# Output of a DFT surrogate for materials that may not exist

When O28H26N4S4 (P-1, triclinic) is calculated with ML-r2SCAN + SOC, the spin-splitting coefficient αVB is 0.0000 eV Å.